Machine-learning estimates, not calculations

[surrogate r2SCAN+rVV10] cubic Mo₃Ga(111) covered by fcc Ag(110): work of separation (WoS) = 2.89 J m-2
[surrogate r2SCAN+rVV10] K(110) on SiC(10−10) (4H structure) (remark: this method failed its lab check): interfacial cleavage energy = 1.22 J m-2
[surrogate r2SCAN+rVV10] orthorhombic OsP₂(101) covered by cubic SrTiO₃(100): work of separation (WoS) = 1.3 J m-2
[surrogate r2SCAN+rVV10] delafossite PtCoO₂(0001) covered by cubic Sc₃InN(100): work of separation (WoS) = 5.48 J m-2